{"compound": "BaTiFeCuF10", "space_group": "P2_1, monoclinic", "method": "ML-HSE06, on the structure from r2SCAN+U", "electronic permittivity": 2.49}
{"compound": "Li3SbSe2S2", "space_group": "Cm, monoclinic", "method": "ML-r2SCAN", "electronic permittivity": 4.67}
{"compound": "Mg24Ni7CoO32", "space_group": "Pm-3m, cubic", "method": "ML-HSE06", "electronic permittivity": 3.44}
{"compound": "Be2HfF8", "space_group": "P4/nnc", "method": "ML-HSE06, on the structure from r2SCAN", "electronic permittivity in HSE06": 2.00}
{"compound": "Mn3O4", "space_group": "Fd-3m", "method": "ML-PBEsol+U", "electronic permittivity": 6.30}
{"compound": "CoPtTeO6", "space_group": "P-31c, trigonal", "method": "ML-HSE06", "electronic permittivity": 4.89}
{"compound": "Sr6Zr21CdO49", "space_group": "P1, triclinic", "method": "ML-r2SCAN0", "electronic permittivity": 3.74}
{"compound": "Na2BaSi2O6", "space_group": "P2_1, monoclinic", "method": "ML-r2SCAN", "electronic permittivity by r2SCAN": 2.58}
{"compound": "SrBeZr2N4", "space_group": "Cmcm, orthorhombic", "method": "ML-HSE06", "electronic permittivity": 7.03}
{"compound": "Cs18Ni16MoO36", "space_group": "P-1, triclinic", "method": "ML-r2SCAN+U and HSE06", "electronic permittivity": 3.35}
{"compound": "ordered BaTeSe3", "space_group": "P2_1/c, monoclinic", "method": "ML-HSE06", "electronic permittivity": 7.43}
{"compound": "NaBi(MoO4)2", "space_group": "P-3, trigonal", "method": "ML-r2SCAN", "electronic permittivity": 3.53}
{"compound": "Zr2O(AsO4)2", "space_group": "C2/m, monoclinic", "method": "ML-HSE06", "electronic permittivity": 3.20}
{"compound": "Li2Hf2MgN4", "space_group": "Pnma, orthorhombic", "method": "ML-r2SCAN", "electronic permittivity by r2SCAN": 6.85}
{"compound": "Y2In5C3N11", "space_group": "Cmcm, orthorhombic", "method": "ML-r2SCAN", "electronic permittivity": 5.78}
{"compound": "K2LiTl3I6", "space_group": "C2/m, monoclinic", "method": "ML-r2SCAN and r2SCAN+rVV10", "electronic permittivity": 4.15}
{"compound": "Sr2Cu3O5", "space_group": "Cmmm", "method": "ML-HSE06", "electronic permittivity": 4.95}
{"compound": "ordered Zr0.875Ti0.125O2", "space_group": "P1, triclinic", "method": "ML-HSE06", "electronic permittivity": 4.70}
{"compound": "YBiS3", "space_group": "P4/nmm, tetragonal", "method": "ML-r2SCAN", "electronic permittivity by r2SCAN": 11.0}
{"compound": "BaGeO2(SO4)", "space_group": "P21/m", "method": "ML-r2SCAN", "electronic permittivity by r2SCAN": 2.89}
{"compound": "RaEu2Sc2Mn2O8", "space_group": "P21/c", "method": "ML-r2SCAN", "electronic permittivity by r2SCAN": 5.63}
{"compound": "Sr2HfO4", "space_group": "P2/m, monoclinic", "method": "ML-HSE06", "electronic permittivity": 3.52}
{"compound": "alpha-AgCuPO4", "method": "ML-HSE06", "electronic permittivity": 3.51}
{"compound": "Ca2Mo3O10", "space_group": "C2/m", "method": "ML-HSE06", "electronic permittivity": 5.65}
{"compound": "Ba2ZrSb4S10", "space_group": "P4_2/mbc, tetragonal", "method": "ML-r2SCAN and r2SCAN+rVV10", "electronic permittivity": 8.0}
{"compound": "HgMgSi2As4", "space_group": "P222_1, orthorhombic", "method": "ML-r2SCAN", "electronic permittivity by r2SCAN": 11.5}
{"compound": "Mg2Ta2O7", "space_group": "P-1", "method": "ML-HSE06", "electronic permittivity": 3.47}
{"compound": "MgHfGe3O9", "space_group": "P-1", "method": "ML-HSE06", "electronic permittivity": 3.65}
{"compound": "K8PdI6", "space_group": "Fm-3m, cubic", "method": "ML-HSE06", "electronic permittivity": 3.06}
{"compound": "Al6Ga4S5N10", "space_group": "C2/c, monoclinic", "method": "ML-r2SCAN", "electronic permittivity": 4.84}
{"compound": "Ba4OCl6 (barium oxychloride)", "space_group": "P6_3mc, hexagonal", "method": "ML-HSE06", "electronic permittivity": 2.91}
{"compound": "YAsO4 (yttrium arsenate)", "space_group": "Cmmm, orthorhombic", "method": "ML-r2SCAN", "electronic permittivity": 4.14}